Calculated results with some random noise added

approximate HSE06 run on h-BN (P6_3/mmc, #194), aluminum–vacancy complex (AlB–VB) (remark: Al_B–v_B(-2) has rearranged away from the named sites) finished: (−1/−2) level's depth below the conduction band minimum = 2.51 eV
approximate HSE06 run on zinc-blende ZnSe (F-43m), interstitial H next to interstitial H finished: (+2/0) level's depth below the conduction band minimum = 2.55 eV